Surrogate-model predictions

At the estimated r2SCAN level, interstitial Cr, q = -1 in SiGe (space group F-43m) (ordered zinc-blende) shows a hopping barrier for long-range diffusion of 0.79 eV.
According to ML-r2SCAN, the Si_O-V_O pair carrying total charge 0 in In2O3 (space group Ia-3) (bixbyite) has a long-range migration barrier of 2.5 eV.
At the ML-HSE06 level, interstitial Hf carrying total charge +2 in Ga2O3 (β-phase) shows an energy barrier for diffusion (excluding formation) of 1.89 eV.
According to ML-estimated HSE06, interstitially diffusing C in charge state 0 in zinc-blende ZnSe has an activation energy for migration of 1.1 eV.
At the ML-estimated HSE06 level, In in interstitial configuration [+3] in WS2 (space group P63/mmc) (bulk 2H) shows a migration energy of 1.36 eV.
According to ML-estimated r2SCAN, vacancy-mediated Cr_C (V_C partner) in TiC (space group Fm-3m) (rock-salt) has a rate-limiting migration barrier of 4.87 eV.
According to ML-HSE06, Sn_Zr–V_Zr pair [-4] in tetragonal ZrO2 has a migration energy of 3.02 eV.
At the ML-estimated r2SCAN level, Ag_Au + V_Au complex in Au (fcc) shows a hopping barrier for long-range diffusion of 0.78 eV.
At the estimated r2SCAN level, W_int with charge +3 in SiC (space group P63mc) (4H) shows a migration barrier of 2.38 eV.
According to ML-predicted r2SCAN, the +1 state of the interstitial In atom in SnO2 (rutile) has a migration energy of 0.78 eV.
According to ML-predicted r2SCAN, Ga-site Mo with an adjacent Ga vacancy in the +1 charge state in GaSb (space group F-43m) (zinc-blende) has an activation energy for migration of 1.76 eV.
According to ML-HSE06, diffusion of interstitial vanadium in zircon-type O₄SiZr (space group I4₁/amd) (+2 charge state) has a migration barrier of 0.92 eV.
According to ML-r2SCAN, Na_Sc with a neighbouring V_Sc in charge state -5 in Sc2O3 (bixbyite) has a long-range migration barrier of 2.35 eV.
At the ML-r2SCAN level, the +2 state of mobile interstitial S in WSe2 (bulk 2H) shows a hopping barrier for long-range diffusion of 1.2 eV.
At the estimated r2SCAN level, Zn atom at an interstitial site with charge +1 in diamond shows a migration barrier of 0.89 eV.
At the ML-HSE06 level, interstitially diffusing H, q = -1 in SnO (tetragonal) shows an activation energy for migration of 0.62 eV.
According to surrogate HSE06, W(i) with charge 0 in YOF (rhombohedral) has an energy barrier for diffusion (excluding formation) of 1.67 eV.
At the estimated HSE06 level, interstitial Fe atoms carrying total charge +1 in BeO (space group P63mc) (wurtzite) shows a migration barrier of 0.77 eV.
At the estimated r2SCAN level, interstitial Br [+3] in rhombohedral LaAlO3 shows a migration energy of 2.18 eV.
According to ML-estimated r2SCAN, interstitial Cr, q = +2 in ZnO (space group P63mc) (wurtzite) has a long-range migration barrier of 0.97 eV.
According to surrogate r2SCAN, interstitial helium diffusion in MgO (space group Fm-3m) (rock-salt, charge +2) has a long-range migration barrier of 1.2 eV.
At the surrogate r2SCAN level, Pt on the N site paired with a N vacancy in rock-salt ZrN shows a long-range migration barrier of 3.78 eV.
According to ML-HSE06, Ru_int with charge +1 in rhombohedral LiTaO3 has an activation energy for migration of 1.99 eV.
At the ML-estimated r2SCAN level, the +2 state of interstitially diffusing Ca in InGaZnO4 (ordered crystalline) shows a hopping barrier for long-range diffusion of 1.1 eV.
According to surrogate r2SCAN, interstitially diffusing Cd carrying total charge 0 in BAs (zinc-blende) has a migration barrier of 1.4 eV.
At the estimated r2SCAN level, I_O bound to a nearest-neighbour O vacancy, q = +3 in Y2O3 (bixbyite) shows a migration barrier of 2.18 eV.
According to ML-predicted r2SCAN, interstitial Hf atoms, q = +2 in AlN (space group P63mc) (wurtzite) has a migration energy of 1.89 eV.
According to estimated r2SCAN, I on the O site paired with a O vacancy carrying total charge +1 in Al2O3 (space group R-3c) (corundum) has a long-range migration barrier of 4.75 eV.
According to surrogate r2SCAN, the +1 state of Ge-site Ag with an adjacent Ge vacancy in Ge (diamond-cubic) has a rate-limiting migration barrier of 0.98 eV.
At the ML-r2SCAN level, vanadium hopping between interstitial positions in zincblende GaAs (3+ charge state) shows a migration barrier of 1.28 eV.
At the surrogate HSE06 level, interstitially diffusing Si, q = 0 in AlAs (space group F-43m) (zinc-blende) shows a kinetic barrier to long-range diffusion of 0.86 eV.
According to surrogate r2SCAN, Ge migration by the interstitial mechanism in GaN (space group P63mc) (wurtzite, charge 0) has a migration enthalpy of 1.21 eV.